Machine-learning estimates, not calculations

Task: estimate the ML-predicted r²SCAN+rVV10 result for Cmcm Ta3N5(001) on R-3m MgAl2Se4(0001).
Answer: work of separation 0.35 J/m²

Task: estimate the ML-predicted r²SCAN+rVV10 result for the rhombohedral RbSmO₂(101̄1)/orthorhombic phosphorus(010) interface.
Answer: work of separation 0.33 J/m²

Q: What does ML-predicted r²SCAN+rVV10 give for Fm-3m ThN(100) on Imm2 Cu2SnTe3(121)?
A: The work of separation is 1.61 J/m².

Task: estimate the ML-predicted r²SCAN+rVV10 result for the cubic silver chloride (100)/spinel cobalt(II,III) oxide (100) interface.
Answer: work of separation 1.29 J/m²

Q: What does ML-predicted r²SCAN+rVV10 give for the hexagonal zirconium(0001)/cubic lead selenide (100) interface (remark: this method failed a lab check: work of separation)?
A: The work of separation is 2.54 J/m².

Q: What does ML-predicted r²SCAN+rVV10 give for the hexagonal iron monostannide (0001)/hexagonal Pt₂B(101̄0) interface?
A: The work of separation is 3.12 J/m².

Task: estimate the ML-predicted r²SCAN+rVV10 result for Fm-3m Co(100) on P4/mmm MnPt(101).
Answer: work of separation 4.07 J/m²

Task: estimate the ML-predicted r²SCAN+rVV10 result for the C15 HfMo₂(100)/cubic beryllium selenide (110) interface (remark: this method failed a lab check: work of separation).
Answer: work of separation 1.91 J/m²

Task: estimate the ML-predicted r²SCAN+rVV10 result for the vanadium nitride (110) (rock salt type)/sodium(110) interface (remark: this method has passed no lab check, and failed one on pairs that react).
Answer: work of separation 1.51 J/m²

Q: What does ML-predicted r²SCAN+rVV10 give for the orthorhombic lanthanum indate (110)/rhombohedral zinc hexafluorostannate (011̄2) interface?
A: The work of separation is 1.52 J/m².

Q: What does ML-predicted r²SCAN+rVV10 give for the magnesium fluoride (101) (rutile type)/gold(111) interface (remark: this method failed a lab check: a work of adhesion's change between two substrates)?
A: The work of separation is 0.46 J/m².

Task: estimate the ML-predicted r²SCAN+rVV10 result for Pb(001) on HfC(110) (rock salt structure) (remark: this method has passed no lab check, and failed one on pairs that react).
Answer: work of separation 2.16 J/m²

Q: What does ML-predicted r²SCAN+rVV10 give for the cubic rubidium sulfide (110)/olivine-type calcium orthogermanate (010) interface?
A: The work of separation is 0.78 J/m².

Task: estimate the ML-predicted r²SCAN+rVV10 result for the orthorhombic Y₃Ge₄(001)/hexagonal tungsten carbide (101̄1) interface.
Answer: work of separation 3.41 J/m²

Task: estimate the ML-predicted r²SCAN+rVV10 result for the cubic Nb₃Pt(110)/orthorhombic thallium iodide (001) interface (remark: this method failed a lab check: work of separation).
Answer: work of separation 1.45 J/m²

Q: What does ML-predicted r²SCAN+rVV10 give for the C15 MgCu₂(111)/titanium disilicide (010) [Fddd] interface?
A: The work of separation is 3.31 J/m².